Machine-learning estimates, not calculations

cubic SiC [F4̄3m], V_Si-mediated Ta_Si diffusion, 3C, net charge 0; ML-r²SCAN; migration barrier: 4.88 eV
monoclinic ZrO₂ [P2₁/c], Pd interstitial migration, monoclinic, singly positive; estimated r²SCAN; migration barrier: 2.74 eV